About these data: all values are estimated by a machine-learned model of the named method and are neither calculated nor measured. Some random noise has been added.

The table lists the estimated r2SCAN relaxed separation work for an interface holding P at an areal density of 11.1 nm^-2 between Ni(001) and LiTaO3(11-20) (lithium niobate structure) (remark: not checked against measurements) as about 0.5 J/m².
For the Cl_i defect at the amorphous Tm0.9Zn0.1O1.45/Ge(001) interface (remark: an idealized interface; a learned potential made the glass), the bulk-to-interface transfer energy (dopant energy at the best interface site minus that in the semiconductor) at the estimated r2SCAN level of theory is -0.7 eV.
For the defect-defect binding energy of a single Cr atom replacing Si adjacent to the Pt interstitial in SiGe, ordered as zinc blende (the real alloy is random) (remark: all defects neutral), estimated HSE06 yields 1.63 eV.
Density functional theory with estimated HSE06 puts the neutral-state binding energy for interstitial Ru adjacent to interstitial Al in SiGe (F-43m) at 1.2 eV.
The estimated HSE06 result for the interstitial trapping energy of the defect in germanium made by adding the Ti_i defect to a dopant-vacancy complex of composition Sb2V (remark: all defects neutral) is about 2.6 eV.
For the neutral binding energy (referenced to the two isolated neutral defects, positive if pairing is favoured) of the Ru_In substitutional defect in the first coordination shell of the C interstitial in InGaAs2, estimated HSE06 yields about 1.9 eV.
The estimated r2SCAN value of the relaxed work of separation (cost per unit area of detaching the film, with the impurity on the more favourable face) for Pt(111) in contact with A-type sesquioxide-type La2O3(0001) across an interface containing B at a dose of 7.5e14 cm^-2 (remark: not checked against measurements) is about 1.6 J/m2.
Here the work of separation (relaxed, with the impurity staying on whichever surface gives the lower energy) for the Ta(110)-on-Al2O3(11-20) (corundum structure) interface carrying 0.70 ML of N (remark: not checked against measurements) is given by estimated r2SCAN as 1.8 J/m2.
According to estimated r2SCAN, the segregation energy per dopant atom for an interstitial Zr atom at the interface between TiSi2 and Ge(110) (remark: an idealized interface) equals -3.1 eV.
